Rough figures, taken from calculations and perturbed at random

{"formula": "monoclinic hafnium dioxide", "sg": "P2₁/c", "case": "complex of an aluminum atom occupying a hafnium lattice site and a tantalum atom occupying a hafnium lattice site (Al(Hf)–Ta(Hf))", "xc": "approximate HSE06", "transition level below conduction band (0/-1) [eV]": 0.7}